Estimates, from a fitted model

For each compound: ML-estimated band gap energy [eV]; ML-estimated thermal conductivity [W/(cm K)]
CsBiP₂S₆ = 2.31 0.0071
Al₀.₃In₁.₇Te = 0.61 0.0064
RbTlO0.98S0.02 = 1.72 0.0107
MnSiO4 = 2.16 0.085
BaLaAsO₅ = 5.05 0.0209
GaCuSe2.01 = 1.65 0.056
Mg₂Sc₂Ti₂Mn₃O₁₅ = 2.14 0.0284
BaMg₀.₇Cu₀.₃BiF = 0.52 0.0136
GeSb2 = 0.44 0.088
Sr₂ZrO₄ = 5.24 0.0282
GdLu₃O₆ = 5.53 0.051
EuV₂InO₈ = 2.99 0.0359
K₀.₉Li₀.₁FeS₂O₈ = 2.59 0.0336
monoclinic GaAlS₂.₅Se₀.₅ [#9] = 3.31 0.0186
Cd₀.₉Ca₀.₁F₂ = 6.91 0.0224
Cu₁.₈Ag₀.₂ZnSnS₄ = 1.49 0.0286
Rb2Te9SnAs2 [P21] = 0.78 0.00436
Cs9Bi2AsS5Cl10 = 2.39 0.00303
Na₂Mo₂NiO₈ = 2.57 0.0231
CsHgSbSe₂.₉₅S₀.₀₅ = 1.71 0.00314
NdGaO2.94Cl0.06 = 4.78 0.051
K₀.₂Na₀.₈F = 10.67 0.066
In₁.₄₇Cu₀.₅₃Se₂.₇ = 1.04 0.0239
LiCe0.8La0.2SiS4 = 2.81 0.0131
Co₆FeO₈ = 2.22 0.058
GeSb2Zn = 0.54 0.074
GeTe₀.₈S₀.₂ = 0.65 0.0103
Mn₀.₀₆TePb₀.₉₄ = 0.37 0.0168
Na₂Mo₃Se₃O₁₆ = 3.16 0.0164
Cd18Cl2Cs10O2Te2 = 1.48 0.00448
Sr8.007Ge1.5323Si0.5108Bi7.949Se24 = 0.80 0.00438
Na₉Ge₃Sb₂P₃ = 1.21 0.0108